BiMn6Al5 [C2/m] | ML-DFT (r2SCAN) | plasma frequency 2.79 eV
CuAlO2(01−12)–Sn(100) interface | ML-r2SCAN+rVV10 (remark: this method failed a lab check) | work of separation 0.65 J/m²
junction between In0.125Al0.8125Ga0.0625As and In0.5Al0.5As0.3125P0.6875 grown on InP(001) | ML-HSE06 + spin-orbit coupling (remark: this method failed a lab check) | hole barrier from the first layer into the second 0.14 eV
CdMg2Te3 [Cmc21, No. 36], temperature: 300 | ML-r2SCAN+rVV10 | mean lattice thermal conductivity with one isotope of each element at 300 K by the Boltzmann equation in r2SCAN 4.6 W/(m K)